Surrogate-model predictions for materials that may not exist

crystal, symmetry, method, electron effective mass [electron masses]
LiScTe6RhI7, Cc, ML-r2SCAN+rVV10, 1.06
monoclinic CaSn(PO4)2, C2/c, ML-DFT-r2SCAN, 0.67